# A fitted model's guesses for real and hypothetical materials (not simulated directly)

With ML-r2SCAN meta-GGA, we obtain for PtGe2 deposited on 3C-SiC(100) an interface energy of 1.00 J/m².